Estimates, from a fitted model

ML-estimated fundamental band gap [eV]:
MgTi2(VO5)2: 2.56
SrMgGeSe4: 2.41
GaAg(PS3)2: 2.56
Rb2EuSiSe5: 1.49
Si0.001P0.999: 0.39
Li0.6S0.4: 3.13
Rb2Se3SO13: 4.53
Ge2CS6: 3.47
Tb3Ag3GeSe8: 1.56
BaCdGeSe4: 2.55
Cs0.72Rb0.28GaS2: 3.72
Cd0.97Co0.03S: 2.50
GaSe0.58Te0.42 (space group P-6m2): 1.69
GdScSe3: 1.24
Al0.64In0.13C0.1725B0.0575N: 4.22
Mg0.76Mn0.24SiN2: 4.45
RbLu7Se11: 1.82
V3I0.1O5F0.9 (space group Pmn2_1): 0.73
Cs2Tl2Cl6: 2.46
AgHf2(AsO4)3: 4.44
LiEr3(ClO2)2: 5.91
Rb2In2SeS3: 2.96
SmLiSeO5: 4.77
Cd2Sn2SbP3: 0.81